Estimates, from a fitted model

Columns: ML-estimated Debye temperature θ_D [kelvins]; ML-estimated enthalpy of formation [eV/atom]; ML-estimated average volume per atom [Å³]; ML-estimated compression modulus [GPa]; ML-estimated melting point [K]
CuAgZnSnSe4 216 -0.45 24 54 1076
Mn2Fe2H2O7 509 -1.68 9.6 120 1291
Sr4BiOAs (I4mm, No. 107) 235 -1.69 29 46 1651
La3Ce3Mg4In2Fe12 264 -0.15 19.3 75 1186
I2O3 205 -0.36 18.2 29 614
NaNi2 354 0.05 14.2 100 1194
Ti5SiSb2 347 -0.72 17.6 120 1977
Sr2InGa4AgSe10 213 -1.04 26 41 1211
AlSnPd3 253 -0.75 15.6 150 1348
BaPd2P2 263 -0.87 20 66 1476
ErC2O2 (P4/mbm, No. 127) 351 -1.84 12.3 90 1597
LiC3.6Si2.4 829 -0.20 10.6 150 1836
Ni2O 391 -0.62 10.0 180 1466
ErPdO3 393 -2.32 11.8 180 1826
Ba2SrWO6 304 -2.97 15.8 110 2377
Pt0.8As0.2 202 -0.12 15.4 220 1386
Sr(GaCu)2 255 -0.32 19.4 64 1034
Ru2SnAu (Fm-3m, No. 225) 282 -0.03 15.9 210 1627
Ce2Re3P5 337 -0.87 17.3 150 2000
Hf0.47Ta0.53 157 -0.03 20 130 2360
CoRh2B2C 472 -0.23 9.5 270 1535
ZrCo3B9 797 -0.43 8.1 240 2074
TaCoGe 407 -0.45 14.2 210 1851
AlCO3 778 -2.39 9.0 130 1265